A fitted model's guesses for possibly hypothetical materials (not first-principles results).

ML-r2SCAN with HSE06 band edges run on Si5O(PO4)6 [R-3], S on O's site (remark: further charges may be stable) finished: (+1/0) charge transition level above the VBM = 1.18 eV
ML-r²SCAN run on MgHfSbAu [F-43m] finished: predicted VBM–CBM gap = 0.00 eV
ML-r²SCAN run on PtAg2La [P4/nmm] finished: B0 = 88 GPa
an ML model of the study of a defect (r2SCAN+rVV10, against HSE06's band edges) run on ZnCdSbI [Pmma], interstitial hydrogen (H_{i}) (remark: further charges may be stable) finished: E_form (mid-gap Fermi level, growth conditions favoring the defect) = 1.45 eV
ML-HSE06 + SOC run on In0.125Al0.6875Ga0.1875As/GaSb0.125P0.875 heterojunction on GaP(110) (remark: this method failed a lab check) finished: conduction-band offset (GaP0.875Sb0.125 minus In0.125Al0.6875Ga0.1875As) = 0.43 eV
ML-r²SCAN run on InGaSiBP [R-3m] finished: B0 = 83 GPa
ML-r2SCAN+rVV10 run on ordered GeTe0.75Se0.25 [Pm] finished: shear modulus = 21.3 GPa
ML-r2SCAN with HSE06's shift run on amorphous 21.3Al2O3–40ZnO–26.7SnO2–12In2O3 (mol%) (remark: a learned potential made the glass; this method failed a lab check) finished: predicted Tauc-plot optical bandgap = 2.83 eV
ML-r²SCAN run on Mn6RuO [P-1], (121) surface finished: E_surf = 1.55 J m⁻²
ML-r2SCAN+rVV10 run on ordered Ba0.875Ca0.125LiP [P1], neutral barium vacancy defect (v_{Ba}), Ba-rich limit finished: formation energy = 3.89 eV
ML-HSE06 run on strontium magnesium tungstate (Sr2MgWO6) [I4cm], (100) face, from the bulk band edges finished: E_vac − E_VBM = 7.10 eV
ML-r²SCAN run on TaY3O7 [Pc] finished: hole effective mass = 3.8 m0